{"formula": "C30H22N6", "sg": "P-1", "case": "neutral N vacancy, N-rich", "xc": "ML-DFT (r2SCAN)", "formation enthalpy [eV]": 1.23}
{"formula": "interface of Cd0.0625Zn0.9375O with GaN on a (10−10) GaN substrate", "xc": "ML-HSE06 + SOC", "remark": "this method failed a lab check", "CBO (GaN − Cd0.0625Zn0.9375O) [eV]": 0.49}
{"formula": "Hf3In2Ga", "sg": "No. 4", "xc": "ML-DFT (r2SCAN)", "Drude plasma frequency [eV]": 3.32}
{"formula": "Ge3As2Se3", "sg": "No. 1", "xc": "ML-r2SCAN+rVV10", "electron effective mass m* [m₀]": 0.40}